Surrogate-model predictions

{"formula": "film of cubic La(111) on tetragonal SnO(001)", "xc": "surrogate r2SCAN+rVV10", "remark": "this method failed a lab check: work of separation", "ideal work of separation [J m⁻²]": 0.93}
{"formula": "P63/mmc Ti2AlC(0001) on Pm-3m LaPd3(111)", "xc": "surrogate r2SCAN+rVV10", "ideal work of separation [J m⁻²]": 3.82}